{"compound": "rhombohedral SrHfN2", "space_group": "R-3m", "method": "ML-r²SCAN", "electronic permittivity by r2SCAN": 8.7}
{"compound": "orthorhombic dipotassium ditelluride", "space_group": "Pbam", "method": "ML-HSE06", "electronic permittivity": 5.33}
{"compound": "La3PuO7", "space_group": "Cmcm", "method": "ML-PBEsol+U", "electronic permittivity": 5.17}
{"compound": "orthorhombic Y3Sc21Te24N8", "space_group": "Pmn21", "method": "ML-r2SCAN and r2SCAN+rVV10", "electronic permittivity": 9.6}
{"compound": "monoclinic Ba2CaMoO6", "space_group": "P21/c", "method": "ML-HSE06", "electronic permittivity": 4.23}
{"compound": "monoclinic C12H14CuN4O5", "space_group": "C2", "method": "ML-r2SCAN and r2SCAN+rVV10", "electronic permittivity": 2.88}
{"compound": "monoclinic NaBi3Te5", "space_group": "C2/m", "method": "ML-r²SCAN", "electronic permittivity": 19.3}
{"compound": "monoclinic dialuminium titanium pentaoxide", "space_group": "C2/c", "method": "ML-r²SCAN", "electronic permittivity": 4.38}
{"compound": "orthorhombic ZnNiSnO(PO4)2", "space_group": "Pnma", "method": "ML-HSE06", "electronic permittivity": 2.96}
{"compound": "rhombohedral Ba2SrCd2Te2P2", "space_group": "R3", "method": "ML-r²SCAN", "electronic permittivity by r2SCAN": 7.69}
{"compound": "ZnGeTe2As3", "space_group": "P-1", "method": "ML-HSE06", "electronic permittivity": 10.7}
{"compound": "monoclinic ordered MnAlSi4.5Ge0.5C4", "space_group": "Cm", "method": "ML-r²SCAN", "electronic permittivity": 11.1}
{"compound": "monoclinic CdLaNiTaO6", "space_group": "Pc", "method": "ML-HSE06, on the structure from r2SCAN+U", "electronic permittivity": 4.59}
{"compound": "Dion–Jacobson layered perovskite rubidium calcium niobate", "method": "ML-r²SCAN", "electronic permittivity by r2SCAN": 4.17}
{"compound": "SiGa3O6", "space_group": "R3", "method": "ML-r2SCAN+U and HSE06", "electronic permittivity": 3.73}
{"compound": "orthorhombic strontium acetylide", "space_group": "Immm", "method": "ML-r²SCAN", "electronic permittivity": 3.32}
{"compound": "orthorhombic RbIn(SeO3)2", "space_group": "Pnma", "method": "ML-r²SCAN", "electronic permittivity": 3.07}
{"compound": "trigonal BaPa2O6", "space_group": "P-31m", "method": "ML-r²SCAN", "electronic permittivity by r2SCAN": 3.77}
{"compound": "triclinic LiNd4Ga8Cu7W4O34", "space_group": "P-1", "method": "ML-r²SCAN", "electronic permittivity by r2SCAN": 5.64}
{"compound": "Rb2HfH4C14S15", "space_group": "C2/m", "method": "ML-r2SCAN and r2SCAN+rVV10", "electronic permittivity": 3.89}
{"compound": "monoclinic Ba3Na6Be6W2N12", "space_group": "P21/m", "method": "ML-HSE06", "electronic permittivity": 4.48}
{"compound": "rhombohedral ordered K1.5Rb0.5Sr0.25Ca0.75S2O8", "space_group": "R-3m", "method": "ML-r²SCAN", "electronic permittivity": 2.37}
{"compound": "TiSn2O6", "space_group": "P42/mnm", "method": "ML-r²SCAN", "electronic permittivity by r2SCAN": 4.86}
{"compound": "monoclinic ordered Ba2Ge0.875Si0.125S4", "space_group": "P21", "method": "ML-r²SCAN", "electronic permittivity by r2SCAN": 4.84}